A fitted model's guesses for real and hypothetical materials

[ML-r2SCAN meta-GGA] Pt3Rh2Se10 in C2/m, #12: bulk resistivity at room temperature = 74 μΩ·cm
[ML-GGA-PBEsol] Sr3YPt8 in R3m: bulk resistivity at room temperature = 32 μΩ·cm
[ML-r2SCAN meta-GGA] Ba4CuAu in P21/c, #14: bulk resistivity at room temperature = 102 μΩ·cm
[ML-GGA-PBEsol] MnAuSn in F-43m, #216: bulk resistivity at room temperature = 10 μΩ·cm
[ML-GGA-PBEsol] CaTaN2 in R-3m, #166: bulk resistivity at room temperature = 42 μΩ·cm
[ML-PBEsol + spin-orbit coupling] Ti8Bi9 in P4/nmm, #129: bulk resistivity at room temperature = 73 μΩ·cm
[ML-GGA-PBEsol] La2NiPd4Sb3 in P-4m2, #115: bulk resistivity at room temperature = 61 μΩ·cm
[ML-r2SCAN meta-GGA] Sc4InS2 in Cmcm, #63: bulk resistivity at room temperature = 76 μΩ·cm
[ML-r2SCAN meta-GGA] Sc5Rh4P4 in I4/m, #87: bulk resistivity at room temperature = 77 μΩ·cm
[ML-r2SCAN meta-GGA] Ca2Al3 in Cmcm: bulk resistivity at room temperature = 35 μΩ·cm
[ML-PBEsol + spin-orbit coupling] U2Np in P6/mmm, #191: bulk resistivity at room temperature = 48 μΩ·cm
[ML-r2SCAN meta-GGA] Ba6Mg4ZnGe6Ru3 in Cmcm, #63: bulk resistivity at room temperature = 141 μΩ·cm
[ML-r2SCAN meta-GGA] TbZrSiSnGe in P2/m: bulk resistivity at room temperature = 25 μΩ·cm
[ML-r2SCAN meta-GGA] LuRuB4 in Pbam, #55: bulk resistivity at room temperature = 35 μΩ·cm
[ML-r2SCAN meta-GGA] AcMgGa2BiAu in F-43m, #216: bulk resistivity at room temperature = 46 μΩ·cm
[ML-r2SCAN meta-GGA] LaRh2Zn2 in I4/mmm, #139: bulk resistivity at room temperature = 24 μΩ·cm